These calculated values have been blurred a little, so none is exact.

Estimated grain boundary segregation energy per defect for the Cu Σ5(210) grain boundary with Si at interstitial site 1 (approximate r²SCAN (Ansatz, relaxing)): -0.08 eV.
Note on CrB4 (001) [Pnnm] on top of B6O (0001) [R-3m] (remark: this method failed a lab check: work of separation): ideal work of separation (W_sep) with approximate r²SCAN+rVV10 is 4.93 J/m2.
The short answer is that the approximate r²SCAN+rVV10 ideal work of separation (W_sep) for Pm-3m LaMg(100) on Fm-3m CaTe(100) (remark: this method failed a lab check: work of separation) is 0.78 J/m2.
If you need the impurity segregation energy (interface minus bulk In0.25Ga0.75N) for an interstitial hydrogen atom at the interface of In0.25Ga0.75N grown on (0001)-oriented GaN (2D concentration of 2.85×10¹⁴ atoms per cm²), approximate DFT (r2SCAN) gives about -0.11 eV.
Modelling the Ti2Pd/ZnSe (001) contact (remark: this method failed its lab check) with approximate r²SCAN with HSE06 band edges, one finds that the Schottky barrier to the valence band is 2.07 eV.
